Properties predicted by machine learning (not first-principles results):

Fm-3m SrTe(100) on I-4 Cu2ZnSnS4(001), fit 2 | ML-r²SCAN+rVV10 (remark: this method failed a lab check) | work of separation W_sep 0.79 J m-2
Ag1 La2 W2(2 0 1) slab (P4/mbm, no. 127) | ML-DFT (PBEsol) | WF 3.12 eV
C5 Ca3 N1 Y3 (R3m, no. 160), neutral V_N defect, N-rich | ML-r2SCAN meta-GGA | formation energy E_f 3.32 eV
RuIn (P4/mmm), (211) surface | ML-r2SCAN meta-GGA | WF 4.29 eV
P-31m BaSb2O6(10-12) on Fm-3m Rb2SnCl6(100) | ML-r²SCAN+rVV10 (remark: this method failed a lab check) | work of separation W_sep 0.34 J m-2
Ti6In2Si (P-62m) | ML-r2SCAN meta-GGA | formation energy from the elements -0.34 eV per atom
a-SiAlHfON (15.5 at.% Si, 15.1 at.% Al, 7.2 at.% Hf, 51.1 at.% O and 11.2 at.% N) | ML-r2SCAN meta-GGA (remark: a learned potential made the glass) | dielectric constant κ (static) 8.9
Fm-3m NaBr(110)/R-3 MgTiO3(10-14) | ML-r²SCAN+rVV10 (remark: this method failed a lab check) | work of separation W_sep 0.54 J m-2
titanium dioxide(1 1 0) slab (C2/m, no. 12) | ML-RPBE | ΔE_ads(OH) at the RPBE level 1.81 eV
Pt3 Sn4 W3 (C2/m, no. 12) | ML-r2SCAN meta-GGA | plasma energy 2.89 eV
bct indium, vanadium dissolved at low concentration | ML-r2SCAN meta-GGA | heat of solution ΔH_sol from the pure element 0.76 eV
UO3 (P21/c) | ML-r2SCAN meta-GGA | static k value 18.3
Ba1 Ca1 Cu4 In2 La6 (P2_12_12_1, no. 19) | ML-r2SCAN meta-GGA | bulk elastic modulus 37.6 GPa
Pd(110)/SnSe monolayer junction | ML-r²SCAN+rVV10 | W_ad (unrelaxed) 3.11 J m-2
Pa-3 PdAs2(111) on Fm-3m Mg2Sn(111) | ML-r²SCAN+rVV10 with HSE06 band edges (remark: this method failed a lab check) | Schottky barrier to the conduction band 0.11 eV
Pd3Zn2In (P4/mmm), (110) surface | ML-RPBE | RPBE ΔE_ads(*H) -0.10 eV
Ca1 Ge2 Mo1 (Cmcm, no. 63) | ML-r2SCAN meta-GGA | predicted bandgap 0.00 eV
Au2 Ga1 In1 Te4 (Pccm, no. 49), single Au ↔ Ga site swap, charge: 0 | ML-r²SCAN+rVV10 | energy cost of swapping two nearby atoms 1.15 eV
gallium(III) oxide (C2/m, no. 12), Sn_Ga defect | ML-HSE06 hybrid DFT (remark: further charges may be stable) | ε(0/+) − E_v 4.20 eV
Ca4 O3 (Pmmm, no. 47) | ML-r2SCAN meta-GGA | formation energy from the elements -2.68 eV per atom
monolayer PtS2 on ZrSiS | ML-r²SCAN+rVV10 with HSE06 band edges (remark: this method failed a lab check) | Schottky barrier to the conduction band 0.72 eV
Ca2MgZnH4Cl4 (I41/a) | ML-r2SCAN meta-GGA | predicted bandgap 4.66 eV
Tc in Al at 850 K | ML-r2SCAN meta-GGA | grain-boundary segregation free energy ΔG_seg -0.27 eV
Ca2 Mg1 O7 Ti2 (P2_1/c, no. 14) | ML-r2SCAN meta-GGA | hole effective mass m_p* 3.5 m_e
Al1 Cu1 Ga1 O6 (P4_2nm, no. 102) | ML-r2SCAN meta-GGA | predicted bandgap 0.04 eV
Zr3Cu on amorphous Al2O3 | ML-r2SCAN meta-GGA (remark: a learned potential made the glass) | W_sep (unrelaxed) 3.35 J m-2
CaZnGe2O4 (P-6m2), (10-11) surface, from the bulk band edges | ML-r2SCAN meta-GGA | ionisation energy 4.77 eV
Bi1 Cs1 K2(1 0 0) slab (Fm-3m, no. 225), from the bulk band edges | ML-HSE06 hybrid DFT | ionisation energy 1.95 eV
B6 Ni21 Sn2(2 1 0) slab (Fm-3m, no. 225) | ML-RPBE | RPBE ΔE_ads(*H) -0.57 eV
lithiotantite (LiTa3O8), Li_i defect | an ML model of the study of a defect (r²SCAN, against HSE06's band edges, with one trapped carrier's self-interaction removed) (remark: further charges may be stable) | formation energy of the defect with the Fermi level at mid-gap, under growth conditions that favour it -1.31 eV
Ta3Ga on SiO2 | ML-r2SCAN meta-GGA (remark: a learned potential made the glass) | W_sep (unrelaxed) 1.15 J m-2
ErPt (Cmcm) | ML-DFT (PBEsol) | resistivity ρ at 300 K 13.4 μΩ cm